# Approximate values from a learned model for real and hypothetical materials (not first-principles results)

[ML-r2SCAN+rVV10] In79As17Pb4 metallic glass (remark: a learned potential made the glass): Young's modulus = 40.5 GPa
[ML-r2SCAN+U] MnH2P3O10·2H2O (space group P2/c): hole mass = 9.7 m_e
[ML-r2SCAN] Na3BiSe4 (space group P-42_1c): electronic permittivity by r2SCAN = 6.45
[ML-r2SCAN] Li6Ti2O7 (space group P-1), (001) slab: ionization energy = 5.06 eV